crystal; space group; system; functional; remark; result
amorphous Zn65Ga31In4 oxide; -; -; ML-r2SCAN; a learned potential made the glass; zero-frequency dielectric constant 12.3
monoclinic Ba4NiPd; C2/c, no. 15; -; ML-r2SCAN+rVV10; -; rigidity modulus 6.6 GPa
monoclinic SrPt2Cl6F10; Cc, no. 9; -; ML-r2SCAN+rVV10; -; estimated energy band gap 1.44 eV
ScZr2Mg3; P-3m1; (10-12) surface; ML-RPBE; -; adsorption energy of atomic hydrogen at the GGA-RPBE level -0.91 eV
bilayer CaHBr; -; -; ML-r2SCAN+rVV10; this method failed a lab check; work of separation W_sep 0.278 J/m2
orthorhombic LuNiGa4; Cmcm, no. 63; -; ML-r2SCAN; -; ΔE_f -0.51 eV per atom
Ga0.625Al0.375As/GaSb0.6875P0.3125 interface (substrate: InP(001)); -; -; ML-HSE06 + SOC; this method failed a lab check; electron barrier from Al0.375Ga0.625As into GaP0.3125Sb0.6875 0.17 eV
triclinic C16H16N2S2; P-1, no. 2; -; ML-HSE06; -; estimated energy band gap 3.48 eV
amorphous Sc2O3-SiO2-La2O3 (molar ratio 39.7:58.2:2.1); -; -; ML-r2SCAN; a learned potential made the glass; formation energy E_f -3.35 eV per atom
Ni(111) on Si-ended W5Si3(110) (W5Si3 structure); -; -; ML-r2SCAN+rVV10; this method failed a lab check; W_sep 4.00 J/m2
Cs2CeAs2O6; C2/m; -; ML-r2SCAN+U; -; bulk elastic modulus 34.5 GPa
amorphous Co82Nb18; -; -; ML-r2SCAN; "a learned potential made the glass; the modulus is about 15% above a fully relaxed glass's"; elastic modulus 159 GPa
tetragonal SmBiO2Br2; P4mm, no. 99; (100) face; ML-r2SCAN+rVV10; -; surface energy σ 0.80 J/m2
tetragonal ZrFe2Ru; P4/mmm, no. 123; (113) face; ML-r2SCAN; -; surface energy σ 2.16 J/m2
Ti in Cu at 400 K; -; -; ML-r2SCAN; -; free energy change per solute atom on segregation from the bulk to grain boundaries -0.48 eV
monoclinic In3AsTe3; Cm, no. 8; -; ML-r2SCAN; -; electronic contribution to the dielectric constant from r2SCAN 10.5
tetragonal Ba3MoO5; I4/mcm, no. 140; -; ML-r2SCAN; -; orientation-averaged linear expansion coefficient α(300 K) 14.4 ×10⁻⁶ K⁻¹
monoclinic BiSiO3; C2/c, no. 15; -; ML-r2SCAN; -; rigidity modulus 36.9 GPa
tetragonal Sr2Al16Zn10Rh11; P4/mnc, no. 128; (110) face; ML-PBEsol; -; surface energy σ 1.45 J/m2
monoclinic ordered Ba1.5Sr1.5GdRhO6; Pm, no. 6; -; ML-HSE06; -; high-frequency relative permittivity 4.33
monoclinic C24H12Br4FeO10S8; C2/m, no. 12; -; ML-r2SCAN+rVV10; -; estimated energy band gap 0.09 eV
Pt2In2Te5; P-3; (0001) surface; ML-RPBE; -; adsorption energy of atomic nitrogen at the GGA-RPBE level 2.25 eV
orthorhombic Y2SiSe; Cmcm, no. 63; V(Se)^×, Se-rich chemical potentials; ML-r2SCAN; -; E_form 4.58 eV
tetragonal HgCr2(P2O7)2; I-4m2, no. 119; -; ML-r2SCAN+U; -; bulk elastic modulus 116 GPa